Machine-learning estimates, not calculations

NaBr(100) [Fm-3m] on top of SrSe(100) [Fm-3m]
functional: ML-predicted r2SCAN+rVV10
work of separation: 0.25 J/m²

Zr3O(10-11) [R-3c] on top of Zr2InN(10-10) [P63/mmc]
functional: ML-predicted r2SCAN+rVV10
work of separation: 1.89 J/m²

V5Si3(100) [I4/mcm] on top of NiF2(100) [P42/mnm]
functional: ML-predicted r2SCAN+rVV10
remark: this method failed a lab check: work of separation
work of separation: 1.45 J/m²

I4mm BaSrTi2O6(110) [perovskite (100)] on Fm-3m MgS(100)
functional: ML-predicted r2SCAN+rVV10
work of separation: 0.92 J/m²

NiB(010) [Cmcm] on top of HoRh(100) [Pm-3m]
functional: ML-predicted r2SCAN+rVV10
work of separation: 3.81 J/m²

P6/mmm VB2(10-12) on Fm-3m SrS(100)
functional: ML-predicted r2SCAN+rVV10
remark: this method failed a lab check: work of separation
work of separation: 1.39 J/m²

BaAg5(11-21) [P6/mmm] on top of InBi(102) [P4/nmm]
functional: ML-predicted r2SCAN+rVV10
work of separation: 1.08 J/m²

WSi2(110) [I4/mmm] on top of Nb3B2(110) [P4/mbm]
functional: ML-predicted r2SCAN+rVV10
work of separation: 4.56 J/m²

HfH2(112) [I4/mmm] on top of ZrO2(001) [P42/nmc]
functional: ML-predicted r2SCAN+rVV10
remark: this method failed a lab check: work of separation
work of separation: 1.94 J/m²

Ca(111) [Fm-3m] on top of La2O2S(0001) [P-3m1]
functional: ML-predicted r2SCAN+rVV10
remark: this method failed a lab check: work of separation
work of separation: 1.3 J/m²

Pm-3m TiRe(100) on Fm-3m Al(100)
functional: ML-predicted r2SCAN+rVV10
work of separation: 5.21 J/m²

Fd-3m ZrMo2(100) on Fd-3m ZrW2(100)
functional: ML-predicted r2SCAN+rVV10
work of separation: 6.85 J/m²

CaCl2(100) [Pnnm] on top of NaBr(100) [Fm-3m]
functional: ML-predicted r2SCAN+rVV10
work of separation: 0.32 J/m²

V3S(100) [I-42m] on top of BaSe(100) [Fm-3m]
functional: ML-predicted r2SCAN+rVV10
remark: this method failed a lab check: work of separation
work of separation: 1.43 J/m²

Cu(110) [Fm-3m] on top of Rh(110) [Fm-3m]
functional: ML-predicted r2SCAN+rVV10
work of separation: 4.04 J/m²

Fm-3m Pb(111) on Pnnm Ti2Se(110)
functional: ML-predicted r2SCAN+rVV10
work of separation: 2.02 J/m²